| Crystal | Functional | Remark | ΔE_v (In₀.₅Al₀.₅P relative to In₀.₁₈₇₅Al₀.₂₅Ga₀.₅₆₂₅As) [eV] |
|---|---|---|---|
| In0.5Al0.5P/In0.1875Al0.25Ga0.5625As on GaAs(001) | ML-HSE06 + spin-orbit coupling | this method failed a lab check | -0.71 |